These notes report only estimates from a machine-learned model of what the named methods would give, not calculations or measurements. Some random noise has been added.

For Al at the Y position next to the vanadium interstitial in cubic Y₂O₃, the complex binding energy (neutral pair from neutral constituents, isolated defects minus complex) at the ML-estimated HSE06 level of theory is about 2.1 eV.
Based on ML-estimated HSE06, the binding energy (energy released when two neutral defects form a neutral pair) for a single Mo vacancy in the first coordination shell of Ru at a site normally held by Te in 1L MoTe$_2$ is estimated at 2.76 eV.
In the case of the Na interstitial at the interface of TiAl on SiGe(110) (remark: an idealized interface), the minimum segregation energy (interface minus semiconductor interior, at the most favourable site) from ML-estimated r2SCAN is -1.5 eV.
Within ML-estimated r2SCAN, the segregation energy per dopant atom for an interface between Ni$_3$Sb and Si(111) containing substitutional Al (remark: an idealized interface) comes to -1.05 eV.
System: a film of RuAl(110) on β-YF3-type YF$_3$(111) with 1.3e15 atoms/cm² of F at the interface (remark: this method failed a lab check: a work of adhesion's change between two substrates); functional: ML-estimated r²SCAN+rVV10; relaxed film-substrate work of separation: 0.6 J/m2.
The predicted segregation energy (final minus initial energy as the dopant leaves the semiconductor interior for the best interface site) for substitutional Mg at the Zn$_{0.7}$Zr$_{0.3}$O$_{1.3}$/Si(100) interface (remark: an idealized interface; a learned potential made the glass), using ML-estimated r2SCAN, is about -1.74 eV.
Checked the ML-estimated HSE06 binding energy (positive if they attract) (between neutral defects) for a Ru–Ga defect pair (Ru<sub>i</sub>–Ga<sub>Ge</sub>) in α-germanium and got 0.88 eV.
Method: ML-estimated r2SCAN; property: best-site segregation energy; structure: interstitial Cr located at the Si(100)/TiRu boundary (remark: an idealized interface); value: -2.03 eV.
The E_bind for neutral pair from neutral constituents (energy cost of separating the pair) that ML-estimated HSE06 assigns to Ga on Ge's site next to interstitial Ru in diamond-cubic Ge (Fd-3m) is 1.3 eV.
With the ML-estimated HSE06 functional, the binding energy (positive if they attract) (between neutral defects) for Ru on Ge's site next to Y on Ge's site in zinc-blende SiGe (F-43m, an ordered alloy) works out to 1.5 eV.
Evaluating the binding energy Eb (neutral pair from neutral constituents, isolated defects minus complex) for the (Sb_Al–Ca_Al) defect complex in aluminum arsenide with ML-estimated HSE06 gives 1.64 eV.
For a complex of Ag at an interstitial site and Cr at an interstitial site in cubic Sc2O3, we find the ML-estimated HSE06 binding energy (positive if they attract) (between neutral defects) to be 0.5 eV.
We consider a tungsten interstitial paired with silicon-site lithium in zinc-blende Si₀.₅Ge₀.₅ (No. 216, modeled as an ordered alloy), for which the ML-estimated HSE06 complex binding energy (positive means attraction) for neutral defects is about 1.84 eV.
